Learned estimates of DFT results (not simulated directly):

ML-DFT (r2SCAN) run on Co83B4P13 glass (remark: a learned potential made the glass) finished: formation energy per atom = 0.0 eV/atom
ML-DFT (r2SCAN) run on CaMnZr2N4 in Cmcm, (010) surface finished: electron work function = 2.2 eV
ML-DFT (r2SCAN) run on Sr8In2SiN4 in Ibam finished: predicted energy band gap = 0.0 eV
ML-DFT (r2SCAN) run on ferroelectric orthorhombic HfO2, niobium dopant on a hafnium site (remark: further charges may be stable) finished: E(1−/0) - E_VBM = 4.2 eV
ML-DFT (r2SCAN) run on Sr2Ag2AsP in P-6m2 finished: hole effective mass = 0.17 m_e
ML-r2SCAN+rVV10 run on Er4PbI5 in C2/m (remark: 4f levels left out) finished: predicted energy band gap = 0.0 eV
ML-DFT (r2SCAN) run on Dy3Mg3NbCo2Ni4 in Cm finished: plasma energy ħω_p = 2.0 eV
an ML model of the study of a defect (r2SCAN, against HSE06's band edges) run on ZnSe in F-43m, interstitial O (remark: further charges may be stable) finished: E_form (mid-gap Fermi level, growth conditions favoring the defect) = 1.9 eV
ML-r2SCAN with hybrid band edges run on a-Si0.9Tm0.1O1.67N0.19/4H-SiC interface (remark: a learned potential made the glass; this method failed a lab check; 4f levels left out) finished: conduction band offset (Si0.9Tm0.1O1.67N0.19 relative to 4H-SiC) = 2.6 eV
ML-DFT (r2SCAN) run on ScF3 in P-62c finished: low-frequency dielectric constant = 9
ML-DFT (r2SCAN) run on CuGa3Te2S2 (3-1-22) in P-3, from the bulk band edges finished: E_vac − E_VBM = 5.1 eV
ML-r2SCAN+rVV10 run on film of Mo (110) on Ta3N5 (110) (remark: this method failed a lab check) finished: work of separation W_sep = 2.7 J m⁻²
ML-DFT (r2SCAN) run on Y3Nb5O15 in P4/mbm, pair of Y_Nb and Nb_Y antisite defects, charge: 0 finished: antisite pair formation energy (nearby sites) = 1.7 eV
ML-r2SCAN, quasi-harmonic to first order run on Ni3GeSi5 in Pm finished: αV/3 at 300 K (r2SCAN) = 10 10⁻⁶/K
ML-RPBE run on K3Sr2TaO6 (0 0 1) in Fddd finished: ΔE_Cl (RPBE) = -0.7 eV
ML-r2SCAN+rVV10 with HSE06 band edges run on F-43m ZnSe (100) with a Fm-3m Ag (100) overlayer (remark: this method failed a lab check) finished: barrier height ΦBn = 1.1 eV
ML-DFT (r2SCAN) run on AlNbMoO7 in Pnma finished: ε∞ = 3.8
ML-hybrid DFT (HSE06) run on C3H8ClNO2 in P21/c finished: predicted energy band gap = 6.6 eV
ML-r2SCAN with HSE06 band edges run on BeS in F-43m, interstitial Fe (remark: further charges may be stable) finished: E(0/1+) - E_VBM = 3.0 eV
ML-DFT (r2SCAN) run on Ti5Mo9N16 in Pm-3m finished: plasma energy ħω_p = 3.4 eV
ML-r2SCAN with HSE06's shift run on amorphous Si53B39Ti8 oxide (remark: a learned potential made the glass; this method failed a lab check) finished: predicted Tauc gap energy ET = 5.3 eV
ML-DFT (r2SCAN) run on Tl3Ca4O9 in C2/m finished: ρ(300 K) = 89 micro-ohm cm
ML-DFT (r2SCAN) run on Ce15Tl5Sn3As10 in Pm finished: predicted energy band gap = 0.0 eV
ML-hybrid DFT (HSE06) run on AgAu2Sc3Co6 in Cmcm finished: predicted energy band gap = 0.0 eV